Surrogate-model predictions

Compound & Functional & Remark & Work of separation [J/m²] \\
\hline
silver(III) oxide (010)/t-ZrO2 (100) & surrogate r2SCAN+rVV10 & - & 2.3 \\
platinum (111)/rhombohedral germanium telluride (11-20) & surrogate r2SCAN+rVV10 & this method failed a lab check: work of separation & 2.5 \\